Task: estimate the ML-HSE06 on a learned potential's paths result for Pb migration by the interstitial mechanism in PbBi2O6 in P-31m (charge: 2, path: the easiest).
Answer: migration barrier 0.85 eV

Q: What does ML-HSE06 on a learned potential's paths give for Mg migration by the vacancy mechanism in MgLa2O4 in Pnma (charge: 2, path: the easiest)?
A: The migration barrier is 1.19 eV.

Task: estimate the ML-HSE06 on a learned potential's paths result for O migration by the vacancy mechanism in TiPb3O8 in Immm (charge: -2, path: the easiest).
Answer: migration barrier 0.80 eV

Task: estimate the ML-r2SCAN on a learned potential's paths result for nickel vacancy (V<sub>Ni</sub>) diffusion in Ni<sub>5</sub>(LuO<sub>3</sub>)<sub>3</sub>F in Cm (ion charge: 2, path: the easiest).
Answer: migration barrier 1.67 eV

Task: estimate the ML-r2SCAN+rVV10 on a learned potential's paths result for selenium vacancy (V<sub>Se</sub>) diffusion in indium hafnium selenide (InHf<sub>2</sub>Se<sub>4</sub>) in P2/m (path: the easiest).
Answer: migration barrier 1.28 eV

Q: What does ML-r2SCAN on a learned potential's paths give for Ga migration by the interstitial mechanism in Ni2GaS3 in I-4m2 (path: the easiest)?
A: The migration barrier is 0.63 eV.

Task: estimate the ML-r2SCAN on a learned potential's paths result for strontium vacancy (V<sub>Sr</sub>) diffusion in SrGe<sub>2</sub>O<sub>5</sub> in C2 (ion charge: 2, path: the easiest).
Answer: migration barrier 3.20 eV

Task: estimate the ML-r2SCAN on a learned potential's paths result for sodium vacancy (V<sub>Na</sub>) diffusion in C<sub>8</sub>H<sub>11</sub>N<sub>4</sub>NaO<sub>8</sub> in P-1 (ion charge: 2, path: the easiest).
Answer: migration barrier 0.96 eV

Q: What does ML-r2SCAN on a learned potential's paths give for scandium vacancy (V<sub>Sc</sub>) diffusion in intermetallic ScNiPdAu in I-4m2 (path: the easiest)?
A: The migration barrier is 1.46 eV.

Task: estimate the ML-r2SCAN on a learned potential's paths result for zinc vacancy (V<sub>Zn</sub>) diffusion in intermetallic CoZn<sub>4</sub> in Pnnm (path: the easiest).
Answer: migration barrier 0.34 eV

Q: What does ML-r2SCAN on a learned potential's paths give for manganese vacancy (V<sub>Mn</sub>) diffusion in ordered MnSe<sub>0.75</sub>S<sub>0.25</sub> in P-43m (ion charge: 2, path: the easiest)?
A: The migration barrier is 0.76 eV.

Task: estimate the ML-r2SCAN+rVV10 on a learned potential's paths result for migration of the tellurium interstitial in zinc magnesium telluride (Zn<sub>2</sub>MgTe<sub>3</sub>) in Cc (path: the easiest).
Answer: migration barrier 0.18 eV

Task: estimate the ML-r2SCAN on a learned potential's paths result for migration of the vanadium interstitial in intermetallic Ni<sub>3</sub>V in P6<sub>3</sub>22 (path: the easiest).
Answer: migration barrier 0.81 eV

Q: What does ML-r2SCAN on a learned potential's paths give for lutetium vacancy (V<sub>Lu</sub>) diffusion in gadolinium lutetium chromium oxide (Gd<sub>8</sub>Lu<sub>7</sub>CrO<sub>24</sub>) in P-1 (ion charge: 2, path: the easiest)?
A: The migration barrier is 3.17 eV.

Task: estimate the ML-r2SCAN on a learned potential's paths result for oxygen vacancy (V<sub>O</sub>) diffusion in GdSbO<sub>4</sub> in C2/c (ion charge: -2, path: the easiest).
Answer: migration barrier 0.64 eV

Q: What does ML-r2SCAN on a learned potential's paths give for oxygen vacancy (V<sub>O</sub>) diffusion in magnetoplumbite-type SrAl<sub>12</sub>O<sub>19</sub> (ion charge: -2, path: the easiest)?
A: The migration barrier is 1.44 eV.

Task: estimate the ML-HSE06 on a learned potential's paths result for ytterbium vacancy (V<sub>Yb</sub>) diffusion in Yb<sub>3</sub>B<sub>5</sub>O<sub>12</sub> in Pmna (ion charge: 3, path: the easiest).
Answer: migration barrier 2.50 eV

Task: estimate the ML-r2SCAN on a learned potential's paths result for nitrogen vacancy (V<sub>N</sub>) diffusion in Zr<sub>8</sub>C<sub>3</sub>N<sub>2</sub> in C2/m (path: the easiest).
Answer: migration barrier 3.35 eV

Q: What does ML-r2SCAN+rVV10 on a learned potential's paths give for Ag migration by the vacancy mechanism in K2AgAs in Cmcm (charge: 1, path: the easiest)?
A: The migration barrier is 1.08 eV.

Task: estimate the ML-r2SCAN+rVV10 on a learned potential's paths result for In migration by the vacancy mechanism in Zr3In in Pm-3m (path: the easiest).
Answer: migration barrier 1.89 eV

Task: estimate the ML-HSE06 on a learned potential's paths result for Si migration by the vacancy mechanism in MgSiO3 in Fmmm (charge: 2, path: the easiest).
Answer: migration barrier 1.74 eV

Q: What does ML-r2SCAN on a learned potential's paths give for O migration by the vacancy mechanism in ScBO3 in Pnma (charge: -2, path: the easiest)?
A: The migration barrier is 0.82 eV.

Q: What does ML-HSE06 on a learned potential's paths give for migration of the selenium interstitial in ordered GeSe<sub>0.2</sub>S<sub>0.8</sub> in Cm (ion charge: 1, path: the easiest)?
A: The migration barrier is 0.50 eV.

Q: What does ML-HSE06 on a learned potential's paths give for oxygen vacancy (V<sub>O</sub>) diffusion in ordered Hf<sub>0.375</sub>Zr<sub>0.375</sub>Ti<sub>0.25</sub>O<sub>2</sub> in P4<sub>2</sub>/mnm (ion charge: -2, path: the easiest)?
A: The migration barrier is 0.88 eV.

Task: estimate the ML-r2SCAN on a learned potential's paths result for manganese vacancy (V<sub>Mn</sub>) diffusion in Mn in Fm-3m (path: the easiest).
Answer: migration barrier 0.70 eV

Q: What does ML-r2SCAN+rVV10 on a learned potential's paths give for beryllium vacancy (V<sub>Be</sub>) diffusion in ordered Cd<sub>0.5</sub>Zn<sub>0.5</sub>BeTe<sub>2</sub> in I-4 (ion charge: 2, path: the easiest)?
A: The migration barrier is 1.41 eV.

Q: What does ML-r2SCAN on a learned potential's paths give for Te migration by the vacancy mechanism in Si2TeS3 in C2 (charge: 3, path: the easiest)?
A: The migration barrier is 1.20 eV.

Q: What does ML-HSE06 on a learned potential's paths give for strontium vacancy (V<sub>Sr</sub>) diffusion in CaFe2O4-type SrSc<sub>2</sub>O<sub>4</sub> (ion charge: 2, path: the easiest)?
A: The migration barrier is 0.87 eV.

Q: What does ML-r2SCAN on a learned potential's paths give for Ca migration by the vacancy mechanism in CaMoO4 in I41/a (charge: 2, path: the easiest)?
A: The migration barrier is 1.96 eV.

Q: What does ML-r2SCAN on a learned potential's paths give for migration of the lanthanum interstitial in intermetallic CaLa<sub>2</sub>Cu in P4/mmm (path: the easiest)?
A: The migration barrier is 0.17 eV.

Q: What does ML-r2SCAN+rVV10 on a learned potential's paths give for lithium vacancy (V<sub>Li</sub>) diffusion in sodium lithium telluride (NaLiTe) in P4/nmm (ion charge: 1, path: the easiest)?
A: The migration barrier is 0.56 eV.

Q: What does ML-r2SCAN on a learned potential's paths give for W migration by the vacancy mechanism in WNi2Pd3 in P4/mmm (path: the easiest)?
A: The migration barrier is 1.87 eV.